These calculated values have been blurred a little, so none is exact

Crystal & Case & Theory & E(+1/0) − E_VBM [eV] \\
\hline
Hf0.5Zr0.5O2 in hafnia's polar orthorhombic form, with Hf and Zr in alternate (001) planes & F substituting for O with W occupying one Hf site as its nearest neighbour & approximate HSE06 & 4.56 \\